Estimates for ideal, clean interfaces

VIr3(110)/IrO2(110) junction / ML-predicted r2SCAN+rVV10 / work of separation W_sep: 3.48 J/m²
NiF2(100)/Ge(100) junction / ML-predicted r2SCAN+rVV10 / work of separation W_sep: 0.62 J/m²